# Output of a DFT surrogate for materials that may not exist (not calculations)

| crystal | space group | functional | high-frequency dielectric constant |
|---|---|---|---|
| aluminum gallium tin oxide Al3Ga5SnO14 | P321, No. 150 | ML-HSE06 | 3.3 |